Rough figures, taken from calculations and perturbed at random

approximate HSE06 gives a tungsten atom occupying an indium site in InGaZnO4 [P2/m] (an ordered alloy) a ε(+2/+1) measured down from the conduction band edge of -0.19 eV.
approximate HSE06 gives a single P atom replacing Si immediately neighbouring B substituting for C in 4H-SiC a neutral binding energy of 4.27 eV.
approximate HSE06 predicts that substitutional yttrium on the aluminum sublattice next to zirconium replacing an aluminum atom in α-Al2O3 has a neutral complex dissociation energy of 0.44 eV.
approximate HSE06 gives a complex of a Mg_Si substitution and a copper interstitial in α-quartz SiO2 (remark: Mg_Si–Cu_i(0) can rearrange into a lower defect; Mg_Si–Cu_i can rearrange into a lower defect) a CBM-referenced depth of ε(0/-1) of 3.69 eV.
approximate HSE06 gives N in place of one O atom beside an Al_Hf substitution in HfO2 [Pca21] a +1/-1 level below the conduction band minimum of 4.09 eV.
approximate HSE06 gives substitutional gallium on the arsenic sublattice paired with nitrogen at an arsenic site in zinc-blende GaAs a binding energy (positive if they attract) (Fermi level at the valence band's top) of 0.14 eV.
approximate HSE06 gives one P atom in place of a host N atom next to N at an interstitial site in wurtzite GaN a fixed-charge binding energy (q = -1) of 0.23 eV.
approximate HSE06 gives the Ge_Si-N_Si pair in silicon a binding energy of the -1 complex of 0.5 eV.
approximate HSE06 predicts that the nearest-neighbour pair of Hf on the Si sublattice and one B atom in place of a host Si atom in β-Si3N4 [P63/m] (remark: some electrons of B_Si–Hf_Si(-2) may be the host's own; some electrons of B_Si–Hf_Si(-3) may be the host's own) has an energy of the -2/-3 transition above the valence band top of 5.37 eV.
approximate HSE06 gives the nearest-neighbour pair of Ga substituting for Sn and Zn substituting for Sn in rutile SnO2 [P42/mnm] (remark: the host may rearrange around Ga_Sn–Zn_Sn(0); the host may rearrange around Ga_Sn–Zn_Sn(-1)) a transition level above valence band (0/-1) of 1.01 eV.
approximate HSE06 predicts that Zn on Al's site next to interstitial H in wurtzite AlN [P63mc] has a depth of the 0/-2 level below the CBM of 1.85 eV.
approximate HSE06 gives a nearest-neighbor pair of a V_B vacancy and carbon substituting for nitrogen in hexagonal BN (remark: C_N–v_B(+1) can rearrange into a lower defect; C_N–v_B can rearrange into a lower defect; v_B can rearrange into a lower defect) a binding energy (attraction positive) for C_N(+1) + v_B(0) → C_N–v_B(+1) of 5.08 eV.
approximate HSE06 predicts that an extra, interstitial H atom in α-SnO (remark: at or just beyond a band edge in HSE06) has a transition level above valence band (+1/-1) of 0.33 eV.
approximate HSE06 gives phosphorus substituting for selenium paired with a selenium vacancy in bulk 2H-WSe2 a complex binding energy, P_Se(0) + v_Se(0) → P_Se–v_Se(0) of 0.48 eV.
approximate r2SCAN gives zinc migration by the vacancy mechanism in CaF2 [Fm-3m] (fluorite-type, on Ca's site, paired with a vacancy of Ca, charge -2) a migration enthalpy (in all three dimensions) of 1.95 eV.
approximate HSE06 gives the Bi_Ge substitutional defect directly beside substitutional B on the Ge site in germanium a complex binding energy with E_F at the valence band's top of 0.69 eV.